Estimates for ideal, clean interfaces

hexagonal Li$_{3}$P(0001)/rhombohedral GaGeTe(0001) was studied in surrogate r2SCAN+rVV10, where its separation work equals 0.4 J/m².
cubic Ta(110)/cubic NiSi$_{2}$(111) was studied in surrogate r2SCAN+rVV10, where its separation work equals 3.9 J/m².
Within surrogate r2SCAN+rVV10, orthorhombic PtGe$_{2}$(110)/cubic Y$_{2}$C$_{3}$(110) is found to have a separation work of 2.1 J/m².
Within surrogate r2SCAN+rVV10, Pm-3n Mo3Ga(110) on P63/mcm Zr5Si3(10-10) is found to have a separation work of 4.6 J/m².
cubic Pb(100)/cubic Li$_{3}$Sb(100) was studied in surrogate r2SCAN+rVV10 (remark: this method failed a lab check: work of separation), where its separation work equals 0.7 J/m².
Within surrogate r2SCAN+rVV10, hexagonal MgB$_{2}$(10-10)/orthorhombic WTe$_{2}$(001) is found to have a separation work of 1.2 J/m².
cubic Rb$_{2}$O(100)/tetragonal MgF$_{2}$(100) was studied in surrogate r2SCAN+rVV10, where its separation work equals 0.3 J/m².
Within surrogate r2SCAN+rVV10, hexagonal YCo$_{5}$(0001)/tetragonal MoO$_{2}$(101) is found to have a separation work of 2.5 J/m².
Within surrogate r2SCAN+rVV10, rhombohedral AgScO$_{2}$(01-12)/tetragonal SnO$_{2}$(100) is found to have a separation work of 1.3 J/m².
Within surrogate r2SCAN+rVV10, cubic LaCd(110)/cubic Ir$_{2}$P(110) is found to have a separation work of 3.7 J/m².
orthorhombic Ga(111)/hexagonal Nb$_{2}$GaC(0001) was studied in surrogate r2SCAN+rVV10, where its separation work equals 3.8 J/m².
trigonal CaMg$_{2}$N$_{2}$(10-11)/monoclinic InTaO$_{4}$(010) was studied in surrogate r2SCAN+rVV10, where its separation work equals 1.5 J/m².
orthorhombic NiSb$_{2}$(010)/hexagonal YB$_{2}$(10-10) was studied in surrogate r2SCAN+rVV10, where its separation work equals 2.3 J/m².
Within surrogate r2SCAN+rVV10, Pnnm CaBr2(110) on Immm Rb2PtS2(013) is found to have a separation work of 0.7 J/m².
Within surrogate r2SCAN+rVV10, cubic ScPt(110)/cubic YIr$_{2}$(111) is found to have a separation work of 3.4 J/m².
Within surrogate r2SCAN+rVV10, Fm-3m Co(100) on Pnnm CaCl2(110) (remark: this method failed a lab check: work of separation) is found to have a separation work of 0.6 J/m².